Approximate values from a learned model for real and hypothetical materials (not calculations):

[ML-r2SCAN+U] Hf3Co3Cu2Pd4O18 [Pnma, No. 62]: maximum local magnetic moment = 2.59 μ_B